Machine-learning estimates, not calculations

| crystal | method | remark | work of separation [J/m2] |
|---|---|---|---|
| B2 NdZn(110)/tetragonal TiAl3(112) | surrogate r²SCAN+rVV10 | - | 2.4 |
| Pm-3m Ti3InN(100) on I-42d CdSnAs2(100) | surrogate r²SCAN+rVV10 | this method failed a lab check: work of separation | 2.2 |
| wurtz-stannite Cu2MgSiSe4(010)/trigonal CaMg2As2(10-11) | surrogate r²SCAN+rVV10 | - | 0.4 |
| hexagonal Tm(10-10)/tetragonal Pt2Si(112) | surrogate r²SCAN+rVV10 | - | 4.3 |
| Al(001) on B-ended VB2(0001) (aluminium diboride structure) | surrogate r²SCAN+rVV10 | this method has passed no lab check, and failed one on pairs that react | 3 |
| cubic YSe(100)/half-Heusler YNiSb(100) | surrogate r²SCAN+rVV10 | this method failed a lab check: work of separation | 1.1 |
| cubic FeRh(100)/cubic Ir(111) | surrogate r²SCAN+rVV10 | - | 5.3 |
| TaN(10-11) (P-62m)/cubic GaN(110) | surrogate r²SCAN+rVV10 | this method failed a lab check: work of separation | 2 |
| Pnnm CuSe2(101) on F-43m BeTe(100) | surrogate r²SCAN+rVV10 | this method failed a lab check: work of separation | 0.6 |
| monoclinic NbAs2(001)/orthorhombic Nb3B4(001) | surrogate r²SCAN+rVV10 | - | 4 |
| P63/mmc Ti2AlN(10-10) on Fm-3m Cu(110) | surrogate r²SCAN+rVV10 | - | 2.1 |
| A15 Nb3Te(111)/hexagonal BN(0001) | surrogate r²SCAN+rVV10 | this method failed a lab check: work of separation | 0.7 |
| cubic Mo3Ga(100)/orthorhombic LiB3O5(100) | surrogate r²SCAN+rVV10 | this method failed a lab check: work of separation | 1.2 |
| cubic BaMoO3(100)/cubic BP(100) | surrogate r²SCAN+rVV10 | this method failed a lab check: work of separation | 2.9 |
| hexagonal Nb3Te4(10-10)/cubic ZnTe(110) | surrogate r²SCAN+rVV10 | this method failed a lab check: work of separation | 0.7 |
| tetragonal TeO2(110)/orthorhombic TlF3(101) | surrogate r²SCAN+rVV10 | - | 1 |